Estimates, from a fitted model

Columns: ML-estimated enthalpy of formation from the elements [eV/atom]; ML-estimated thermal conductivity [W m⁻¹ K⁻¹]; ML-estimated highest zone-centre phonon frequency [cm⁻¹]; ML-estimated compression modulus [GPa]; ML-estimated Debye temperature [K]
Ta3Rh = -0.34 23 268 250 326
PdC2 = 0.34 36 1330 140 397
KClO2F2 = -1.07 0.9 917 14 206
K6Na3Nd2Cl15 = -2.37 0.8 268 19 215
Al0.87Ga1.13O3 = -2.80 11 771 210 706
CdGa0.4As1.6 = -0.18 1.5 259 58 224
K2Cu2Se3O12 (No. 19) = -1.11 2.2 939 30 285
Ta3P4 = -0.87 9 443 160 388
GdO (gadolinium monoxide) = -3.13 16 293 150 366
Mn7CdH6S = -0.16 4.9 1179 90 413
ErSnRh2 = -0.92 32 208 160 290
BrOTb = -3.27 3.1 493 48 239
TiGaP2 = -0.82 18 386 100 433
Ag3WBr6Cl3 = -0.66 0.29 333 18 118
orthorhombic perovskite GdRhO3 = -2.45 4.6 639 190 414
LiAgSe = -0.73 1.0 258 50 231
LuMn = -0.09 14 185 67 236
LiGeNO (No. 160) = -1.38 14 861 90 580
NiW = -0.04 41 254 270 401
ZrBr2 (zirconium dibromide) = -1.54 4.4 260 33 215
EuCd2 = -0.37 19 137 38 170
LiNdF4 = -4.04 4.1 446 78 373
Nb3Ti2(PbO3)5 = -2.38 1.6 806 100 313
Li3Ta2F13 = -3.36 1.7 716 25 274
Hf0.75Zr0.25Br3.1 = -1.59 0.9 265 17 139
KCeCl4 = -2.60 1.0 241 27 211
Ag2NaInBr6 = -0.98 0.39 219 20 132
NdBr2 (I4/mmm) = -2.01 1.3 194 23 165
Sc5Ho3 = -0.11 11 196 50 247
NdCo10W2 = -0.05 10 322 180 358
CoAsO5F3 = -1.18 2.2 1088 17 240
As2Co3 = -0.24 4.8 317 140 345